# Estimates from a network trained on simulations

Within ML-HSE06+SOC, Si0.1875Ge0.8125/Si0.5625Ge0.4375 on Si(001) (remark: this method failed a lab check) is found to have an E_v(Si0.1875Ge0.8125) - E_v(Si0.5625Ge0.4375) of 0.40 eV. Within ML-r2SCAN+rVV10 with HSE06 band edges, the ZnTiO3(0001)–Cu3Au(111) interface is found to have an n-type Schottky barrier of 2.17 eV. Within ML-r2SCAN+rVV10, amorphous 31Nb2O5–24La2O3–45ZnO (mol%) (remark: a learned potential made the glass) is found to have an energy of formation of -2.92 eV atom⁻¹. GeTa2O7 (C2) was studied in ML-r2SCAN+rVV10, where its estimated band-gap energy equals 3.41 eV. Within ML-HSE06+SOC, an InxGa1−xAs (x = 0.3125)/In0.75Ga0.25As0.3125P0.6875 heterostructure, coherently strained to (110)-oriented InP (remark: this method failed a lab check) is found to have an E_v(In0.3125Ga0.6875As) - E_v(In0.75Ga0.25As0.3125P0.6875) of 0.32 eV. Within ML-r2SCAN+rVV10, CdBeTe2 (Pna21, No. 33) (evaluated at temperature T = 300 K) is found to have a phonon thermal conductivity of the isotopically pure crystal of 5.9 W/m·K. Cd on In's site in CdIn2O4 (Fd-3m) was studied in ML-r2SCAN with HSE06 band edges (remark: further charges may be stable), where its trap level E_t − E_v (0/-) equals 0.98 eV. a Hf3Rh5 contact to Ge(110) was studied in ML-r2SCAN with HSE06 band edges (remark: this method failed a lab check), where its n-type Schottky barrier equals 0.55 eV.